Machine-learning estimates, not calculations

I4/mcm Ir3Si(001) on I4/mmm Sr4As2O(001) by surrogate r2SCAN+rVV10 (remark: this method failed a lab check: work of separation) => work of separation 1.99 J/m²
BaMoO3(111) with a platinum(100) overlayer by surrogate r2SCAN+rVV10 => work of separation 4.13 J/m²
Ce(111) on PdSi(111) (MnP structure) by surrogate r2SCAN+rVV10 (remark: this method has passed no lab check, and failed one on pairs that react) => work of separation 2.95 J/m²
Lu2WO6(100) with an aluminum nitride (10-10) overlayer by surrogate r2SCAN+rVV10 => work of separation 1.78 J/m²
cubic lanthanum(100) with a scandium monosilicide (010) overlayer by surrogate r2SCAN+rVV10 => work of separation 1.93 J/m²
I4/mmm TaNi2(001) on Fm-3m KCl(100) by surrogate r2SCAN+rVV10 (remark: this method failed a lab check: work of separation) => work of separation 0.49 J/m²
molybdenum monocarbide (10-10) with a neodymium hexaboride (111) overlayer by surrogate r2SCAN+rVV10 => work of separation 3.07 J/m²
barium hydride chloride (001) with a dysprosium dihydride (111) overlayer by surrogate r2SCAN+rVV10 (remark: this method failed a lab check: work of separation) => work of separation 0.42 J/m²
PdCoO2(01-15) with a hexagonal cobalt(0001) overlayer by surrogate r2SCAN+rVV10 => work of separation 2.35 J/m²
pentavanadium trisilicide (100) with an indium monotelluride (100) overlayer by surrogate r2SCAN+rVV10 => work of separation 2.17 J/m²
potassium nitrate (11-20) with an aluminum(111) overlayer by surrogate r2SCAN+rVV10 (remark: this method failed a lab check: work of separation) => work of separation 0.67 J/m²
Ta2AlC(0001) with a FeNi(001) overlayer by surrogate r2SCAN+rVV10 => work of separation 4.89 J/m²